{"compound": "tetragonal HfTaMoBi", "space_group": "I4/mmm", "system": "Mo and Hf on each other's sites, charge: 0", "method": "ML-r²SCAN", "site-exchange energy for two neighboring atoms [eV]": 1.00}